Estimates from a network trained on simulations for real and hypothetical materials (not calculations):

- ZnNiFeGaO$_{5}$ (space group P3m1): ML-r2SCAN+U hole mass 3.3 m_e
- CaIn$_{31}$Ga$_{2}$CuO$_{36}$ (space group Imm2): ML-r2SCAN hole mass 5.9 m_e